Estimates, from a fitted model

Table. ML-estimated coefficient of thermal expansion [10⁻⁶/K].
TiC0.56N0.44 is 9
Ge0.93Sn0.07 is 6.4
Na1.98Rb0.02CrO4 [Cmcm] is 24
NiGa2 is 14
SnPb2O4 [Pbam] is 11
CaSi0.22N0.78 is 13
YAs9Zn12 is 14
LaTaO3 is 8
ScInO3 is 7.6
Si3Pt5 is 10
LiHSO4 (lithium bisulfate) is 29
MgAs2 is 6.3
Li2NaF4 is 30
NbBiOs is 6.8
SbF5 (antimony(V) fluoride) is 26
LiLa(MoO4)2 is 11